Estimated by a model fitted to DFT

compound; case; theory; remark; result
wurtzite ZnO; Cu_Zn substitution next to interstitial N; ML-estimated HSE06; shallow levels aren't counted; location of ε(+1/0) above the valence band edge 1.11 eV
4H-SiC; Si on C's site next to a vacancy of C; ML-HSE06; shallow levels aren't counted; +2/+1 thermodynamic level (from VBM) 1.49 eV